Machine-learning estimates, not calculations

P4/nmm BaHCl (001) on a Fm-3m PbF2 (111) substrate by ML-predicted r2SCAN+rVV10 -> work of separation 0.35 J/m²
Fm-3m Cu (100) on a P6_3/mmc WSe2 (0001) substrate by ML-predicted r2SCAN+rVV10 (remark: this method failed a lab check: work of separation) -> work of separation 0.94 J/m²
R32 Ni3S2 (10-11) on a Pm-3m CsCl (110) substrate by ML-predicted r2SCAN+rVV10 (remark: this method failed a lab check: work of separation) -> work of separation 0.45 J/m²
P-3m1 PtTe2 (0001) on a R3m NiS (02-21) substrate by ML-predicted r2SCAN+rVV10 -> work of separation 0.7 J/m²
P4/nmm BiOI (001) on a P4_2/nmc HfO2 (001) substrate by ML-predicted r2SCAN+rVV10 -> work of separation 0.2 J/m²
F-43m ScPdSb (110) on a C222_1 Y3TaO7 (100) substrate by ML-predicted r2SCAN+rVV10 -> work of separation 1.66 J/m²
P-3m1 NiTe2 (0001) on a R3m GeTe (11-20) substrate by ML-predicted r2SCAN+rVV10 (remark: this method failed a lab check: work of separation) -> work of separation 0.42 J/m²
Fd-3m Ti2C (100) on a Fm-3m YSb (100) substrate by ML-predicted r2SCAN+rVV10 -> work of separation 2.06 J/m²
Fm-3m TaN (100) on a P6_3/mmc Sr (0001) substrate by ML-predicted r2SCAN+rVV10 -> work of separation 1.24 J/m²
Pnma Pt3Ge2 (100) on a Cmcm Nb2B3 (010) substrate by ML-predicted r2SCAN+rVV10 -> work of separation 4.48 J/m²
Fm-3m Ir(100) on Pm-3m ThTe(111) by ML-predicted r2SCAN+rVV10 -> work of separation 4.25 J/m²
R-3m HgIn (01-12) on a Cmcm CaTi2O4 (001) substrate by ML-predicted r2SCAN+rVV10 -> work of separation 1.3 J/m²
P4/mcc TaTe4 (100) on a P6_3/mmc RhTe (10-10) substrate by ML-predicted r2SCAN+rVV10 -> work of separation 0.35 J/m²
Ca (001)/Ta2Si (101) by ML-predicted r2SCAN+rVV10 (remark: this method has passed no lab check, and failed one on pairs that react) -> work of separation 2 J/m²
P-3m1 PtSe2(0001) on Fm-3m Na2Se(110) by ML-predicted r2SCAN+rVV10 (remark: this method failed a lab check: work of separation) -> work of separation 0.35 J/m²
Fd-3m ZrMo2 (110) on a P4_2/mnm RuO2 (100) substrate by ML-predicted r2SCAN+rVV10 -> work of separation 5.74 J/m²